All results below come from a machine-learned surrogate that estimates what the named method would give; none is a calculation or measurement. Some random noise has been added.

Q: What is the ML-predicted r2SCAN interfacial work of separation for W(110) bonded to B-ended aluminium diboride-type ScB2(11-21) with 2/3 ML of F in between (remark: not checked against measurements)? A: 0.25 J/m2.
Within ML-predicted r2SCAN+rVV10, the separation energy per unit area (after relaxation, impurity kept on the side that minimizes the energy) for the Bi(0001)/FeB-type TiSi(210) interface after the addition of 6.2 atoms/nm² of O (remark: this method has passed no lab check, and failed one on pairs that react) comes to about 0.63 J/m².
Entry for a film of Al(111) on Ti-ended aluminium diboride-type TiB2(0001) with 1.4e15 atoms/cm² of H at the interface (remark: this method has passed no lab check, and failed one on pairs that react): ML-predicted r2SCAN+rVV10 relaxed separation energy per unit area = 1.4 J/m2.
Applied to Sn(100) bonded to MoB(110) (α-MoB structure) with 12.5 atoms/nm² of S in between (remark: this method has passed no lab check, and failed one on pairs that react), ML-predicted r2SCAN+rVV10 gives the work of adhesion (energy per area to part the interface into relaxed surfaces, leaving the impurity where the energy is lower) as 1.42 J/m².
Modelling a film of Au(111) on SnO2(101) (rutile structure) with Si at an areal density of 1.8 nm^-2 at the interface (remark: this method failed a lab check: a work of adhesion's change between two substrates) with ML-predicted r2SCAN+rVV10, one finds that the interfacial work of separation (both surfaces relaxed, impurity retained by the one that binds it more strongly) is about 0.41 J/m².
For the relaxed adhesion energy (work per area to split the interface, minimized over which surface keeps the impurity) of Rh(001) on SnO2(110) (rutile structure) with H impurities at 7.0e14 cm⁻² between them (remark: this method failed a lab check: a work of adhesion's change between two substrates), ML-predicted r2SCAN+rVV10 yields 1.1 J/m2.
